Note: every value here is a machine-learned estimate of the named method's result; none was calculated or measured. Some random noise has been added.

Note on interstitial C trapped by a monovacancy with three In substituted in its first shell in α-Ge: incremental binding energy (separate cluster and interstitial minus the combined complex, all neutral) with estimated HSE06 is 3.9 eV.
The estimated HSE06 functional places the interstitial trapping energy (energy before capture minus energy after, neutral charge states throughout) for an interstitial Zr atom held at a vacant site bordered by one Zn in substitutional positions in Ge (germanium) at 3.2 eV.
Estimated HSE06 predicts the complex binding energy for neutral pair from neutral constituents (> 0 is attractive) for Fe on Ge's site next to O on Si's site in zinc-blende SiGe (F-43m, an ordered alloy) to be 1.7 eV.
System: one Ag atom in an interstitial position attached to a dopant-vacancy complex of composition N4V in Si-I; functional: estimated HSE06; neutral-interstitial binding energy: 2.4 eV.
[estimated HSE06] The pair binding energy (neutral defects, isolated defects minus complex) for Au on Ge's site next to Se on Ge's site in zinc-blende SiGe (F-43m, an ordered alloy) is 0.85 eV.
